# Properties predicted by machine learning for possibly hypothetical materials (not calculations)

FeNiMn$_3$ (space group P2$_1$/m, monoclinic) by ML-r2SCAN => maximum plasma frequency 2.61 eV